Machine-learning estimates, not calculations

{"compound": "Sc₂O₃", "space_group": "Ia3̄", "system": "interstitial boron (Bᵢ) diffusion, bixbyite, charge state -1", "method": "surrogate r²SCAN", "migration barrier [eV]": 1.96}
{"compound": "quartz (SiO₂)", "space_group": "P3₂21", "system": "pair made of sodium at an interstitial site and a tellurium-on-oxygen substitution", "method": "surrogate HSE", "remark": "shallow levels aren't counted", "transition level above valence band (+3/+1) [eV]": 0.52}
{"compound": "TiO₂", "space_group": "P4₂/mnm", "system": "titanium-vacancy-assisted migration of titanium-site nickel, rutile, charge state +2", "method": "surrogate HSE", "migration barrier [eV]": 1.99}
{"compound": "HfO₂", "space_group": "Pca2₁", "system": "interstitial titanium (Tiᵢ) diffusion, polar orthorhombic, charge state +3", "method": "estimated HSE", "migration barrier [eV]": 2.9}
{"compound": "monoclinic ZrO₂", "system": "pair made of hydrogen at an interstitial site and cobalt at an interstitial site", "method": "surrogate HSE", "binding energy (positive if they attract) (Co_i(+1) + H_i(+1) → Co_i–H_i(+2)) [eV]": 0.04}
{"compound": "c-Si", "system": "pair made of a native silicon interstitial and a phosphorus substitutional", "method": "surrogate HSE", "binding energy (positive if they attract) (P_Si(+1) + Si_i(0) → P_Si–Si_i(+1)) [eV]": 0.54}
{"compound": "GaN", "space_group": "P6₃mc", "system": "interstitial titanium (Tiᵢ) diffusion, wurtzite, charge state +4", "method": "ML-predicted r²SCAN", "migration barrier [eV]": 1.68}
{"compound": "beta-SiC", "system": "pair made of a gallium-on-carbon substitution and a beryllium-on-silicon substitution", "method": "ML-estimated HSE", "binding energy (positive if they attract) (Fermi level at the conduction band's bottom) [eV]": 0.03}
{"compound": "zinc-blende GaAs", "space_group": "F4̄3m", "system": "pair made of a carbon-on-arsenic substitution and an aluminum-on-gallium substitution", "method": "ML-estimated HSE", "binding energy (positive if they attract) (between neutral defects) [eV]": 0.07}
{"compound": "InGaZnO₄", "space_group": "P2/m", "system": "pair made of a gallium vacancy and an antimony-on-zinc substitution, alloy with ordered site occupancy", "method": "surrogate HSE", "remark": "shallow levels aren't counted", "transition level above valence band (+2/+1) [eV]": 0.67}
{"compound": "Cu₂O", "space_group": "Pn3̄m", "system": "interstitial ruthenium (Ruᵢ) diffusion, cuprite, charge state +2", "method": "ML-r²SCAN", "migration barrier [eV]": 1.12}
{"compound": "CdTe", "space_group": "F4̄3m", "system": "interstitial argon (Arᵢ) diffusion, zinc-blende, charge state 0", "method": "ML-estimated r²SCAN", "migration barrier [eV]": 0.74}
{"compound": "hexagonal La2O3", "space_group": "P-3m1", "system": "Ti on La's site next to Y on La's site", "method": "estimated HSE", "remark": "shallow levels aren't counted", "transition level above valence band (+2/+1) [eV]": 0.45}
{"compound": "wurtzite AlN", "space_group": "P63mc", "system": "As on N's site next to interstitial N", "method": "ML-estimated HSE", "binding energy (positive if they attract) (As_N(+2) + N_i(+2) → As_N–N_i(+4)) [eV]": 1.21}
{"compound": "Ge", "space_group": "Fd-3m", "system": "Sb migration by the vacancy mechanism, diamond-cubic, on Ge's site, paired with a vacancy of Ge, charge -1", "method": "estimated HSE", "migration barrier [eV]": 0.94}
{"compound": "ordered Hf₀.₅Zr₀.₅O₂", "space_group": "Pc", "system": "pair made of a scandium-on-hafnium substitution and a rhenium-on-hafnium substitution, alloy with ordered site occupancy", "method": "ML-predicted HSE", "binding energy (positive if they attract) (between neutral defects) [eV]": 3.21}
{"compound": "Si2N2O", "space_group": "Cmc21", "system": "In on Si's site next to Nb on Si's site", "method": "ML-estimated HSE", "binding energy (positive if they attract) (Fermi level at the conduction band's bottom) [eV]": -0.47}
{"compound": "α-quartz GeO2", "space_group": "P3121", "system": "C on O's site next to Te on O's site", "method": "ML-predicted HSE", "binding energy (positive if they attract) (C_O(+1) + Te_O(0) → C_O–Te_O(+1)) [eV]": 2.32}
{"compound": "tetragonal rutile SnO₂", "system": "pair made of lithium at an interstitial site and a gallium-on-tin substitution", "method": "ML-estimated HSE", "binding energy (positive if they attract) (Ga_Sn(-1) + Li_i(+1) → Ga_Sn–Li_i(0)) [eV]": 0.72}
{"compound": "AlAs", "space_group": "F4̄3m", "system": "interstitial molybdenum (Moᵢ) diffusion, zinc-blende, charge state 0", "method": "ML-r²SCAN", "migration barrier [eV]": 1.51}
{"compound": "ZnTe", "space_group": "F4̄3m", "system": "interstitial hydrogen (Hᵢ) diffusion, zinc-blende, charge state +1", "method": "estimated r²SCAN", "migration barrier [eV]": 0.51}
{"compound": "fluorite CeO₂", "system": "pair made of a tungsten-on-cerium substitution and a scandium-on-cerium substitution", "method": "ML-predicted HSE", "binding energy (positive if they attract) (Sc_Ce(-1) + W_Ce(-1) → Sc_Ce–W_Ce(-2)) [eV]": 0.12}
{"compound": "bixbyite In2O3", "space_group": "Ia-3", "system": "Lu on In's site next to S on O's site", "method": "ML-predicted HSE", "remark": "shallow levels aren't counted", "transition level above valence band (+2/0) [eV]": 1.65}
{"compound": "cubic GaSb", "system": "pair made of a gallium vacancy and a magnesium-on-gallium substitution", "method": "ML-HSE", "binding energy (positive if they attract) (Mg_Ga(-1) + v_Ga(-1) + 2 h⁺ → Mg_Ga–v_Ga(0)) [eV]": 0.37}
{"compound": "Ga₂O₃", "space_group": "C2/m", "system": "interstitial molybdenum (Moᵢ) diffusion, β-phase, charge state +6", "method": "surrogate r²SCAN", "migration barrier [eV]": 1.68}
{"compound": "Ir", "space_group": "Fm3̄m", "system": "interstitial boron (Bᵢ) diffusion, fcc", "method": "surrogate r²SCAN", "migration barrier [eV]": 1.37}
{"compound": "C", "space_group": "Fd-3m", "system": "Be on C's site next to Bi on C's site", "method": "ML-estimated HSE", "remark": "shallow levels aren't counted", "transition level above valence band (0/-1) [eV]": 2.68}
{"compound": "α-Al2O3", "space_group": "R-3c", "system": "Si on Al's site next to interstitial Ni", "method": "ML-HSE", "binding energy (positive if they attract) (Si_Al(+1) + Ni_i(+2) → Si_Al–Ni_i(+3)) [eV]": -0.76}
{"compound": "Y₃Al₅O₁₂", "space_group": "Ia3̄d", "system": "interstitial vanadium diffusion, garnet, charge state +1", "method": "ML-r²SCAN", "migration barrier [eV]": 1.04}
{"compound": "rhombohedral LaAlO₃", "system": "pair made of a calcium-on-lanthanum substitution and a carbon-on-aluminum substitution", "method": "ML-predicted HSE", "binding energy (positive if they attract) (C_Al(+1) + Ca_La(-1) → C_Al–Ca_La(0)) [eV]": 0.32}
{"compound": "zinc-blende ZnS", "space_group": "F4̄3m", "system": "pair made of nickel at an interstitial site and an aluminum-on-zinc substitution", "method": "ML-predicted HSE", "binding energy (positive if they attract) (Al_Zn(+1) + Ni_i(+1) → Al_Zn–Ni_i(+2)) [eV]": -0.49}
{"compound": "zincite (ZnO)", "system": "pair made of an oxygen vacancy and a hafnium-on-zinc substitution", "method": "ML-predicted HSE", "remark": "shallow levels aren't counted", "transition level below conduction band (+4/+2) [eV]": 1.66}